Predictions of a model fitted to DFT for possibly hypothetical materials (not calculations):

With ML-r2SCAN+rVV10, we obtain for C11H15CaF2 in P-1 a stiffness coefficient c12 of 10 GPa. Calculations on Sr2Co3Pd2 in C2/m with ML-r2SCAN yield a stiffness coefficient c12 of 50 GPa. With ML-r2SCAN, we obtain for SnNd2N2S2 in I4/mmm a stiffness coefficient c12 of 84 GPa. With ML-r2SCAN, we obtain for Ru2Pd2Ni4CoAl7 in P2/m a stiffness coefficient c12 of 129 GPa. Calculations on Au3Ni2Co5Lu12Y18 in P1 with ML-r2SCAN yield a stiffness coefficient c12 of 37 GPa. Calculations on Sc9SbAs2Se4S2 in R3m with ML-r2SCAN yield a stiffness coefficient c12 of 46 GPa. With ML-r2SCAN, we obtain for K2Zr2SiAs in I4mm a stiffness coefficient c12 of 25 GPa. Calculations on Al3LaSrO7 in P31m with ML-r2SCAN yield a stiffness coefficient c12 of 92 GPa.